Neural-network predictions for possibly hypothetical materials (not calculations):

[ML-r2SCAN+rVV10] amorphous (SiO2)0.845(Al2O3)0.07(TiO2)0.086 (remark: a learned potential made the glass): formation energy = -3.00 eV/atom
[ML-r²SCAN] Ca2CrO5(20-1) surface (C2/m), from the bulk band edges: ionization potential = 5.72 eV
[ML-r2SCAN with HSE06 band edges] AlN (P6_3mc), Sc-for-Al substitution (remark: further charges may be stable): transition level above valence band (+1/0) = 0.13 eV
[ML-HSE06 + SOC] SiGe (28.125% Ge)/silicon, strained to Ge0.9Sn0.1 (001) (remark: this method failed a lab check): electron barrier from the first layer into the second = -0.20 eV
[ML-r2SCAN+rVV10] MgRh2O4(100) [Fd-3m]/tungsten(100) [Im-3m], fit 2 (remark: this method failed a lab check): work of separation = 5.88 J/m²
[ML-r2SCAN+rVV10] Sr6PdP2N (P2_1/c): predicted band gap = 0.00 eV
[ML-r²SCAN] LaCuSb2 (P4/nmm), neutral vacant La site, La-rich: defect formation energy = 4.83 eV
[ML-r²SCAN] Y6MoO12 (R-3): mean linear thermal expansion at 300 K = 8.8 ppm/K
[ML-r²SCAN] Li3Th3NbMo4N9(11-20) surface (P3m1): surface energy = 1.85 J/m²
[ML-r²SCAN] HfScTaAgGe2O11 (Cmc2_1), at 300 K: isotopically pure lattice thermal conductivity = 3.4 W/(m K)
[ML-r²SCAN] Na2P3H (P-1) (remark: without LO-TO splitting): top optical phonon = 2177 cm⁻¹
[ML-r2SCAN+rVV10] amorphous (Ta2O5)0.346(TiO2)0.462(Nb2O5)0.192 (remark: a learned potential made the glass): formation energy = -3.05 eV/atom